Within ML-r2SCAN+U, Zn2VO(PO4)2 in I4cm is found to have an estimated bandgap of 3.03 eV. Within ML-r²SCAN, the (10-2) surface of GeV2O7 in P21/c is found to have an ionisation energy of 8.67 eV.